| compound | symmetry | method | effective mass (holes) [m₀] |
|---|---|---|---|
| C6H12O4Se | P21, #4 | ML-r2SCAN+rVV10 | 6 |